Predictions of a model fitted to DFT for known or invented materials.

ML-DFT (r2SCAN) gives CaNbSbO6 in P-31c (at 300 K) a κL of 5.7 W m⁻¹ K⁻¹.